{"compound": "MnTa2Te4", "space_group": "C2/m", "method": "ML-r²SCAN", "predicted bandgap energy [eV]": 0.00}
{"compound": "sodium hexafluoroniobate (NaNbF6)", "space_group": "R-3", "method": "ML-r²SCAN", "predicted bandgap energy [eV]": 6.31}